{"compound": "Hf2Pd3Ti2", "space_group": "Cm, no. 8", "method": "ML-DFT (r2SCAN)", "lowest plasmon excitation energy [eV]": 12}
{"compound": "BaAlVO5", "space_group": "Cc, no. 9", "method": "ML-DFT (r2SCAN)", "magnetization M [μB/atom]": 0.00}
{"compound": "CaSnIr3Au3S9", "space_group": "P63/mmc", "method": "ML-r2SCAN shifted to the HSE06 gap", "direct absorption onset at α = 10 μm⁻¹ [eV]": 2.4}
{"compound": "Cr2MnSi2", "space_group": "C2/m, no. 12", "method": "ML-DFT (r2SCAN)", "remark": "probably metallic, and in good metals electrons carry most of the heat", "lower limit of lattice thermal conductivity [W/m-K]": 1.5}